Estimated by a model fitted to DFT

crystal & functional & remark & work of separation W$_{sep}$ [J m-2] \\
\hline
rhombohedral PdCoO$_{2}$(01$\bar{1}$5) grown on tetragonal CuGaTe$_{2}$(110) & ML-predicted r2SCAN+rVV10 & this method failed a lab check: work of separation & 1.47 \\
cubic HfW$_{2}$(111) grown on monoclinic Pt$_{6}$Si$_{5}$(001) & ML-predicted r2SCAN+rVV10 & - & 5.21 \\
monoclinic TaSe$_{3}$(001) grown on rhombohedral PdCoO$_{2}$(01$\bar{1}$2) & ML-predicted r2SCAN+rVV10 & - & 0.66 \\
Mg(0001)/KTaO$_{3}$(110) (cubic perovskite type) stack & ML-predicted r2SCAN+rVV10 & this method failed a lab check: a work of adhesion's change between two substrates & 0.96 \\
body-centered cubic Mo(111) grown on hexagonal AuSn(10$\bar{1}$0) & ML-predicted r2SCAN+rVV10 & - & 3.01 \\
Nb(110) on MgGa2O4(001) (spinel structure) & ML-predicted r2SCAN+rVV10 & this method failed a lab check: a work of adhesion's change between two substrates & 1.61 \\
Be(0001) on Sn-ended Zr2SnC(0001) (211 MAX structure) & ML-predicted r2SCAN+rVV10 & this method has passed no lab check, and failed one on pairs that react & 1.8 \\
tetragonal TaO$_{2}$(100) grown on Co2Si-type Ni$_{2}$Ge(101) & ML-predicted r2SCAN+rVV10 & - & 1.29 \\
F-43m TaRuSb(100) on P4/nmm SrHBr(001) & ML-predicted r2SCAN+rVV10 & - & 0.69 \\
cubic TmMg(110) grown on rhombohedral Sb(0001) & ML-predicted r2SCAN+rVV10 & - & 1.53 \\
cubic BaNbO$_{3}$(100) grown on tetragonal InGaAs$_{2}$(001) [zincblende (100)] & ML-predicted r2SCAN+rVV10 & this method failed a lab check: work of separation & 1.43 \\
Hf(0001)/MgO(110) (rock salt type) stack & ML-predicted r2SCAN+rVV10 & this method failed a lab check: a work of adhesion's change between two substrates & 2.3 \\
CdI2-type PdTe$_{2}$(0001) grown on face-centered cubic Pd(100) & ML-predicted r2SCAN+rVV10 & - & 2.46 \\
NaCl-type PaAs(100) grown on fcc Cu(111) & ML-predicted r2SCAN+rVV10 & - & 2.23 \\
hexagonal BaAgP(0001) grown on β-Li$_{3}$Sb(111) & ML-predicted r2SCAN+rVV10 & - & 1.06 \\
bct In(110) grown on rhombohedral NdAlO$_{3}$(01$\bar{1}$2) & ML-predicted r2SCAN+rVV10 & this method failed a lab check: work of separation & 0.92 \\